Surrogate-model predictions

1. ZB GaAs, Ga_As-Ti_Ga complex: ML-estimated HSE06 pair binding energy for a Fermi level at the conduction band's bottom 0.4 eV